Output of a DFT surrogate for real and hypothetical materials (not simulated directly):

Q: What does ML-r2SCAN+U give for La3Y2InO10 (P-4m2)?
A: The estimated volume deformation potential of the minimum direct band gap is -1.65 eV.

Task: estimate the ML-r2SCAN+rVV10 result for Pb₂As₂S₆ (P1̄).
Answer: estimated volume deformation potential of the minimum direct band gap 2.12 eV